Approximate values: calculated results with some random noise added.

The approximate r²SCAN+rVV10 with HSE06 band edges result for the E_c − E_F at the interface of a ZrNi₃(0001) (P6₃/mmc)/CuAlS₂(103) (I4̄2d) stack (remark: this method failed a lab check: a barrier's change between two metals on one substrate) is 1.77 eV.
Evaluating the E_c − E_F at the interface for RhPb₂ on β-Ga₂O₃(100) (remark: this method failed its lab check) with approximate r²SCAN with HSE06 band edges gives 0.17 eV.
For a system consisting of Zr₃Au on β-Ga₂O₃(100) (remark: this method failed its lab check), the approximate r²SCAN with HSE06 band edges E_c − E_F at the interface is about 0.37 eV.
The entry for HfW2 on 4H-SiC(0001) (remark: this method failed its lab check) records the approximate r²SCAN with HSE06 band edges E_c − E_F at the interface as about 0.96 eV.
The value we adopt for the approximate r²SCAN with hybrid band edges conduction-band offset ΔE_c (insulator minus the semiconductor) of the a-Al₀.₇Ga₀.₃O₁.₀₉N₀.₂₇/InAs insulator-semiconductor interface (remark: a learned potential made the glass; this method failed its lab check) is 2.49 eV.
According to approximate r²SCAN+rVV10 with HSE06 band edges, the E_c − E_F at the interface for a Nd(0001) (P6₃/mmc)/AlTaO₄(010) (Pbcn) stack (remark: this method failed a lab check: a barrier's change between two metals on one substrate; 4f levels left out) equals about 0.28 eV.
As for ScPt on ZnSe(110) (remark: this method failed its lab check), the E_c − E_F at the interface with approximate r²SCAN with HSE06 band edges comes out at about 0.82 eV.
Result for Ti₂Pd on diamond(100) (remark: this method failed its lab check), approximate r²SCAN with HSE06 band edges level, E_c − E_F at the interface: about 4.1 eV.
For Au(001) in contact with Ta₂O₅(100) (B-type pentoxide structure), the approximate r²SCAN+rVV10 with HSE06 band edges E_c − E_F at the interface is about 0.7 eV.
